Estimates from a network trained on simulations (not calculations).

SrZrNbF₁₁ [Pbca] by ML-DFT (r2SCAN) → refractive index n 1.557
InCr₃Te₃ [P6₃/m] by ML-DFT (r2SCAN) → refractive index n 3.73
Li₂PbP₂O₇ [P1̄] by ML-DFT (r2SCAN) → refractive index n 1.71
TaF5 [C2/c] by ML-hybrid DFT (HSE06) → refractive index n 1.490
MgAl₃AgSn₃O₁₂ [P2₁] by ML-hybrid DFT (HSE06) → refractive index n 1.86
Ba3O(OH)4 [P-3m1] by ML-r2SCAN, of the electrons alone, at long wavelengths → refractive index n 1.75
NiMoO3 [P-1] by ML-DFT (r2SCAN) → refractive index n 2.84
Y₄Fe₂Te₆Se₃ [P2₁/m] by ML-r2SCAN and r2SCAN+rVV10 → refractive index n 3.36
Be₃AsN [Imma] by ML-r2SCAN and r2SCAN+rVV10 → refractive index n 2.89
YTa(PO₄)₂(SeO₄) [Cc] by ML-hybrid DFT (HSE06) → refractive index n 1.662
MgIrF6 [R-3] by ML-r2SCAN and HSE06 → refractive index n 1.544
Ga3BMo2N7 [Cm] by ML-r2SCANh, of the electrons alone, at long wavelengths → refractive index n 2.68
Na₇Y₇Te₂Au₂O₂₁ [I4₁/amd] by ML-hybrid DFT (HSE06) → refractive index n 1.86
KFS₄ [Pnma] by ML-HSE06, of the electrons alone, at long wavelengths → refractive index n 1.83
Tl₄Al₆SiO₁₃ [I4̄c2] by ML-hybrid DFT (HSE06) → refractive index n 1.80
Cd(BrO₃)F [P2₁2₁2₁] by ML-HSE06, of the electrons alone, at long wavelengths → refractive index n 1.70
K₂MoC₂N₂O₅ [P3] by ML-DFT (r2SCAN) → refractive index n 1.70
C₈H₄MnO₄ [P2/c] by ML-r2SCAN+rVV10 and HSE06 → refractive index n 1.75
Ba2Li6H20Ru5 [P-4] by ML-DFT (r2SCAN) → refractive index n 2.41
BaLaAsSe [R3m] by ML-r2SCAN and r2SCAN+rVV10 → refractive index n 2.87
SrHfBr₆ [R3̄] by ML-PBE0, of the electrons alone, at long wavelengths → refractive index n 1.82
NiV2O6 [P-1] by ML-hybrid DFT (HSE06) → refractive index n 2.26
KAgCO3 [Pcca] by ML-hybrid DFT (HSE06) → refractive index n 1.69
K4Bi2Te2O11 [Pnma] by ML-r2SCANh, of the electrons alone, at long wavelengths → refractive index n 1.96